Y2PdMo (space group Fm-3m) was studied in ML-DFT-r2SCAN, where its reflectance (λ = 550 nm) equals 51.8 %. Within ML-r2SCAN+rVV10, Ca₅Ag₂C₂ (space group C2/m, no. 12) is found to have a minimum unscreened ħω_p over polarizations of 1.74 eV. Ca₅As₄Bi₄ (space group Pa-3, no. 205) was studied in ML-DFT-r2SCAN, where its TD equals 202 K. Within ML-DFT-r2SCAN, Ca₄In₃Ga₄Cu₅Sn₃ (space group Amm2, no. 38) is found to have a ρλ figure of merit along the worst transport axis of 23.6 ×10⁻¹⁶ Ω m². amorphous La₀.₇₈Si₀.₂₂O₁.₆₁ was studied in ML-r2SCAN+rVV10 (remark: a learned potential made the glass), where its mean nearest-neighbour bond distance equals 2.367 angstrom. amorphous Al₀.₆₇Hf₀.₂₈Ge₀.₀₅O₁.₆₇ was studied in ML-r2SCAN+rVV10 (remark: a learned potential made the glass), where its mean nearest-neighbour bond distance equals 1.915 angstrom. Li₂Ni₅MnO₈ (space group Immm, no. 71) was studied in ML-DFT-r2SCAN, where its elastic constant C33 equals 304 GPa. Ga₃Co₂₁Au (space group Fm-3m, no. 225) was studied in ML-DFT-r2SCAN, where its interband contribution to ε2 at 1.25 eV equals 31.2. Within ML-DFT-r2SCAN, the neutral point defect V_{Sc} in LaScO₃ (lanthanum scandium oxide) (space group R3c, no. 161) (μ_Sc at the Sc-rich limit) is found to have a net moment change of 0.96 μB. Si₁₂Sc₁₃O₂₄N₁₃ (space group P-6, no. 174) was studied in ML-DD-r2SCANH, where its DD-r2SCANH minimum direct gap minus fundamental gap equals 0.044 eV. Within ML-DFT-r2SCAN, Tm₅Ge₃C (space group P6₃/mcm, no. 193) is found to have a √⟨v_F²⟩ of 2.20 ×10⁵ m/s. Y₂WInC (space group P4/mmm, no. 123) was studied in ML-DFT-r2SCAN, where its reflectance (λ = 650 nm) equals 50.0 %.